The following values are all machine-learning estimates of the named functional's results, rather than calculations or measurements. Some random noise has been added.

For a system consisting of the Ti_i defect held at a single Sb4V defect in Ge (Fd-3m) (remark: all defects neutral), the estimated HSE06 interstitial trapping energy is 1.6 eV.
Q: What is the estimated HSE06 vacancy-dopant cluster binding energy (amount by which the neutral cluster lies below all its isolated neutral parts) for a single GaMg3V defect in Ge (Fd-3m)? A: 3.89 eV.
For a complex of substitutional In and a substitutional Mo atom at nearest-neighbour separation in germanium (remark: all defects neutral), the defect-defect binding energy expected from estimated HSE06 is about 0.0 eV.
Estimated HSE06 predicts the pair binding energy (energy of the isolated neutral defects minus that of the neutral pair) for the In_Si substitutional defect and an empty Ge lattice site in adjacent positions in the SiGe, ordered as zinc blende (the real alloy is random) lattice to be 1.2 eV.
[estimated HSE06] The neutral complex binding energy for Ge (Fd-3m) with interstitial Li sitting right next to a single Be atom replacing Ge is about 1.6 eV.
Within estimated HSE06, the neutral complex binding energy for substitutional Sb on the Si site directly beside vanadium at an interstitial site in SiGe, ordered as zinc blende (the real alloy is random) comes to 0.2 eV.
With exchange and correlation described by estimated HSE06, the pair dissociation energy (energy needed to split the neutral pair into isolated neutral defects) for the first-neighbour pair formed by the Bi-on-Si substitution and one C atom in an interstitial position in SiGe is 0.8 eV.
Estimated binding energy of the added interstitial for the Be4V complex in silicon after capturing an extra Mo atom between lattice sites (remark: all defects neutral) (estimated HSE06): about 2.38 eV.
For Mg substituting for Si with one Pd atom in an interstitial position as its nearest neighbour in Si, the binding energy (neutral pair relative to its separate neutral parts, positive if bound) expected from estimated HSE06 is about 2.20 eV.
Property: neutral-state binding energy; system: an extra Pt atom between lattice sites paired with substitutional F on the Si site at nearest-neighbour distance in SiGe; estimated HSE06 value: 2.4 eV.
The binding energy (energy released when two neutral defects form a neutral pair) obtained with estimated HSE06 for a pair of adjacent defects in germanium comprising an extra B atom between lattice sites and the Zn_Ge substitutional defect is 1.94 eV.
Estimated HSE06 puts the interstitial trapping energy for the vacancy-centred SnV cluster in Si with a single Cl interstitial attached (remark: all defects neutral) at 2.86 eV.
In this work, the defect-pair binding energy for a defect pair in SiGe, ordered as zinc blende (the real alloy is random) with Li at a site normally held by Si next to Co substituting for Si (remark: all defects neutral) at the estimated HSE06 level is 0.6 eV.
